Surrogate-model predictions for materials that may not exist (not calculations).

crystal; space group; method; static dielectric constant κ
SrLiTiF7; Pnma; ML-r²SCAN+U and HSE06; 8.7
Ca4Co3Ni2As6O24; R-3; ML-r²SCAN+U, with HSE06's ε∞; 12.4
Cs3Sr13Nb4IO24; C2; ML-r²SCAN; 14.9
Tb3CuSiS7; P63; ML-r²SCAN; 14.8
Rb3VF8; P63mc; ML-r²SCAN+U; 7.3
In7OsAs8S32; C2; ML-r²SCAN; 10.1
K4Na2NpO6; R-3; ML-r²SCAN; 8.9
Pt4Br5F11; P1; ML-r²SCAN; 6.29
CaN; C2/m; ML-r²SCAN+rVV10 and HSE06; 12.5
MgCdSnHg2S7; R3m; ML-HSEsol; 12.8
KAu2Se3; R-3m; ML-r²SCAN and r²SCAN+rVV10; 11.0
Mg3H4O; R-3m; ML-r²SCAN; 8.1
RbNa3P4O12·4H2O; Imm2; ML-r²SCAN; 5.12
NaAl(SO4)2; C2/m; ML-r²SCAN; 6.41
Sr6Sb2AsP; P21/c; ML-HSEsol; 16.1
CsRbPbS3; P-1; ML-r²SCAN and r²SCAN+rVV10; 8.4
Cs4HBrCl2; P2/m; ML-r²SCAN and r²SCAN+rVV10; 5.59
Mg2FeAs6O18; C2/c; ML-r²SCANh; 8.5
BaGd2Sc2O7; P42/mnm; ML-r²SCAN and HSE06; 22.4
KCuNb4P2Se20; P1; ML-HSEsol; 9.7
Rb2MgH4; I4/mmm; ML-r²SCAN; 7.4
BaCuBS3; C2/m; ML-r²SCAN and r²SCAN+rVV10; 9.7
ordered CoSi0.5Ge0.5Ag2Se3S; Cm; ML-r²SCAN; 11.7
Pr3MoO6Cl3; P63/m; ML-r²SCAN; 15.9